Estimated by a model fitted to DFT

formula & space group & system & functional & remark & result \\
\hline
HfO2 & Pca21 & complex of Ag at a Hf site and substitutional La on the Hf sublattice & ML-HSE06 & shallow levels aren't counted & E(0/-1) − E_VBM 0.92 eV \\
4H-SiC & - & nearest-neighbor pair of interstitial Ni and an As_Si substitution & ML-HSE06 & shallow levels aren't counted & +1/0 thermodynamic level below the CBM 0.72 eV \\
alpha-quartz SiO2 & P3221 & selenium on the oxygen site beside arsenic replacing a silicon atom & ML-HSE06 & - & binding energy when E_F lies at the valence band's top -0.84 eV \\
α-Al2O3 & - & substitutional S on the O site and the O-on-Al substitution on neighbouring sites & ML-estimated HSE06 & - & Fermi-level-dependent binding energy at mid-gap 2.77 eV \\